At the ML-r2SCAN+rVV10 level, amorphous Hf44Zr42Fe14 oxide (remark: a learned potential made the glass) shows a mass density ρm of 7.31 g/cm³. At the ML-r2SCAN+rVV10 level, amorphous Ag29Sc11Te60 (remark: a learned potential made the glass) shows a mass density ρm of 6.58 g/cm³. At the ML-r2SCAN+rVV10 level, amorphous Ge47Sb13Te33Se7 (remark: a learned potential made the glass) shows a mass density ρm of 5.49 g/cm³. According to ML-r2SCAN+rVV10, amorphous 40.8Bi2O3–36.6GeO2–22.5BaO (mol%) (remark: a learned potential made the glass) has a mass density ρm of 6.97 g/cm³. At the ML-r2SCAN+rVV10 level, amorphous 58.1SiO2–16.3Sc2O3–14PbO–11.6SrO (mol%) (remark: a learned potential made the glass) shows a mass density ρm of 3.79 g/cm³. According to ML-r2SCAN, amorphous Fe40N24B22Zr14 (remark: a learned potential made the glass) has a mass density ρm of 6.39 g/cm³. At the ML-r2SCAN+rVV10 level, amorphous Hf0.79Zr0.21O0.8N0.8 (remark: a learned potential made the glass) shows a mass density ρm of 9.17 g/cm³. According to ML-r2SCAN+rVV10, amorphous Al0.38La0.34Hf0.28O0.656N0.656 (remark: a learned potential made the glass) has a mass density ρm of 6.35 g/cm³. According to ML-r2SCAN+rVV10, amorphous Ge18Ga41Te41 (remark: a learned potential made the glass) has a mass density ρm of 5.40 g/cm³. According to ML-r2SCAN+rVV10, amorphous 63.2In2O3–24.6MgO–12.3Al2O3 (mol%) (remark: a learned potential made the glass) has a mass density ρm of 6.04 g/cm³. At the ML-r2SCAN+rVV10 level, amorphous 75.9SnO2–14.9In2O3–9.2SiO2 (mol%) (remark: a learned potential made the glass) shows a mass density ρm of 6.35 g/cm³. According to ML-r2SCAN, amorphous Fe19Co52B29 (remark: a learned potential made the glass) has a mass density ρm of 7.85 g/cm³. At the ML-r2SCAN+rVV10 level, amorphous Si0.83Ba0.1B0.07O1.2N0.444 (remark: a learned potential made the glass) shows a mass density ρm of 2.83 g/cm³. At the ML-r2SCAN+rVV10 level, amorphous B0.64Hf0.36O0.64N0.693 (remark: a learned potential made the glass) shows a mass density ρm of 5.59 g/cm³. According to ML-r2SCAN+rVV10, amorphous 78ZnO–17.1Ga2O3–4.9In2O3 (mol%) (remark: a learned potential made the glass) has a mass density ρm of 5.54 g/cm³. According to ML-r2SCAN+rVV10, amorphous Mg0.51Si0.49O1.14N0.233 (remark: a learned potential made the glass) has a mass density ρm of 2.84 g/cm³.